Estimates, from a fitted model

Columns: ML-estimated modulus of compression [GPa]; ML-estimated formation enthalpy [eV/atom]; ML-estimated modulus of elasticity [GPa]; ML-estimated volume per atom [Å^3]; ML-estimated melting point [kelvins]
P63mc Fe2Ir3O8 = 213 -1.11 180 10.81 1588
Co2CuC = 203 0.14 190 9.92 1245
TbAl4 = 80 -0.37 110 19.32 1392
YRu2 = 174 -0.26 120 17.71 2009
ErIr3Si2 = 222 -0.97 270 15.55 2332
Zn4Ti2O7(OH)2 = 94 -2.17 110 11.01 1323
Sr6Ca6BeSb6O4 = 52 -1.82 80 25.2 1702
Cu0.61Sr0.39F2 = 64 -2.80 72 13.44 1226
K2InH2Br5O = 13.1 -1.37 16 26.4 552
Pm-3n As3In = 51 -0.09 59 23.0 837
Mg2Ga2Se5 = 41.3 -1.08 52 23.5 1265
Os0.95Ru0.05O2 = 291 -1.03 280 10.72 1876
Mn6Co3Cu3Ni2 = 117 -0.10 170 12.49 1284
Dy3AlO6 = 160 -3.82 190 13.23 2449
CoCr0.3Bi1.7S4 = 45.4 -0.43 55 21.6 1112
SrCoAsF = 72 -1.93 100 17.64 1462
Cr1.96W0.04GeC = 178 -0.13 210 11.36 1623
Sr3Cr2(GeO4)3 = 131 -2.59 170 12.60 1948
Fm-3m IrH2 = 190 0.09 150 7.34 985
Rb2AlZn2F9 = 52 -3.16 67 14.24 1037
Hg3PbS2Cl6 = 24.2 -0.75 25 26.4 638
OsSb3 = 110 -0.19 160 23.7 1415
SrFe2Br2O9 = 50.0 -1.06 61 14.76 985
BaTi2 = 32.6 0.11 36 28.4 1180